# Surrogate-model predictions for materials that may not exist

trigonal Ca3 Li3 Mg1 Y2 Zn6 [P-3m1]
functional: ML-r²SCAN
plasma energy ħω_p: 3.73 eV